# Approximate values from a learned model for materials that may not exist

Calculations on the CuAu(101)/berlinite-structured GaPO<sub>4</sub>(01−12) interface with ML-r2SCAN+rVV10 (remark: this method failed a lab check) yield an interface separation energy of 0.7 J m-2. Calculations on crystalline TaAlN<sub>2</sub> in contact with a-SiO<sub>2</sub> with ML-r²SCAN (remark: a learned potential made the glass; this method failed a lab check) yield an effective work function of 4.0 eV.